Rough figures, taken from calculations and perturbed at random.

The predicted E(interstitial in Si interior) − E(main interface site) for Li in an interfacial interstitial site of the Ge-on-Si(111) heterostructure (sheet concentration of 1.95×10¹⁴ atoms/cm²), using approximate r²SCAN, is about -0.05 eV.
For reference, the approximate r2SCAN+rVV10 with HSE06 band edges valence band offset ΔEv (positive if lower in InGaAs2) for I4/mmm Na2HgO2(110) on P-4m2 InGaAs2(100) [zincblende (110)] is about -2.00 eV.
Question: For Te in place of Ge or Si at the interface of Si0.75Ge0.25 on Si(001) (1.69×10¹⁴ per cm²) (remark: the alloy is an ordered stand-in), what is the substitutional impurity energy on the germanium site in the bulk region of Si0.75Ge0.25, referenced to the principal interface site in approximate r²SCAN? Answer: 0.18 eV.
The ΔE_seg (Si0.75Ge0.25 bulk → interface) obtained with approximate HSE for sulfur occupying germanium or silicon sites at the interface of silicon grown on (001)-oriented Si0.75Ge0.25 (sheet concentration of 1.66×10¹⁴ atoms/cm²) (remark: the alloy is an ordered stand-in) is 0.0 eV.
Modelling Se on Si's site next to Se on Si's site in diamond cubic Si (Fd-3m) with approximate r²SCAN, one finds that the (+1/+2) thermodynamic transition level above the valence band edge is -0.32 eV.
System: 1L-SnS/1L-In2Se3-tet (remark: this method failed a lab check: barrier for holes); functional: approximate r2SCAN+rVV10 with HSE06 band edges; valence band offset ΔEv (positive if lower in SnS): -0.21 eV.
As for Pd alloyed with Ta (T = 600 K), the free energy of solute segregation to grain boundaries with approximate r²SCAN comes out at 0.12 eV.
Checked the approximate dielectric-dependent hybrid with spin–orbit coupling valence band offset ΔEv (positive if lower in β-Ga2O3) for the β-(AlxGa1−x)2O3 (x = 0.625)/β-Ga2O3 heterojunction, coherently strained to (010)-oriented β-Al0.75Ga1.25O3 (remark: this method failed a lab check: barrier for holes) and got about -0.16 eV.
When the CdxMg1−xTe (x = 0.5)/CdTe heterojunction, coherently strained to (110)-oriented CdTe is treated with approximate HSE06 with spin–orbit coupling, the conduction band offset ΔEc (positive if lower in Cd0.5Mg0.5Te) is about -0.13 eV.
For reference, the approximate HSE06 (Ansatz, unrelaxed) electron Schottky barrier shift ΔφBn for the P-doped a-Ti0.50Ge0.50/Ge contact (sample 1, dopant on Ge site 2 in plane 2, with 4 Ge neighbors) is about -0.44 eV.
Based on approximate r²SCAN, the impurity energy difference (Al0.25Ga0.75N bulk minus GaN bulk) for Be in place of Al or Ga at the interface of Al0.25Ga0.75N on GaN(0001) (2.85×10¹⁴ per cm²) is estimated at 0.06 eV.
The conduction band offset ΔEc (positive if lower in WSi2N4) obtained with approximate r2SCAN+rVV10 with HSE06 band edges for MgI2 on WSi2N4 is about 0.59 eV.
Within approximate HSE, the metastable acceptor ionization energy (-1/0) for the Ta_Zr–Cl_O pair in monoclinic ZrO2 (P21/c) comes to about 5.17 eV.
The short answer is that the approximate r²SCAN three-dimensional migration energy for vacancy-assisted diffusion of substitutional Co on Ti sites in TiC (Fm-3m, rock-salt) (remark: The search reached its limit of time before it had tried every likely hop, so a lower path is likelier than usual; The C atoms round a vacancy of Ti can bond to each other in many ways, of which a search meets only some) is about 6.6 eV.
Checked the approximate r²SCAN activation energy for diffusion for vacancy-assisted diffusion of substitutional In on Ti sites in Ti (P63/mmc, hcp) and got 3.25 eV.
Approximate HSE | the H_i–H_i pair in zircon (ZrSiO4) | metastable donor ionization energy (0/+1) | 4.1 eV
